intermetallic TiRhZn2 (Fm-3m, cubic) by ML-DFT (r2SCAN) => predicted band gap 0.00 eV